a-AlDyO3/4H-SiC insulator-semiconductor interface by ML-r2SCAN with hybrid band edges (remark: a learned potential made the glass; this method failed a lab check; 4f levels left out) -> conduction band offset (insulator relative to the semiconductor) 0.7 eV
SrCu2GeS4 (space group P3221), H at an interstitial site (H_i) by ML-r2SCAN with HSE06 band edges (remark: further charges may be stable) -> acceptor ionization energy (0/-1) 1.2 eV